Task: estimate the ML-r2SCAN+U result for triclinic Cs3Mo4O16Se3 (space group P1, #1) (300 K).
Answer: κ_lat (c axis) 0.6 W/(m·K)

Task: estimate the ML-r²SCAN result for triclinic Sn3PO4F3 (space group P1, #1).
Answer: electron polaron binding energy 216 meV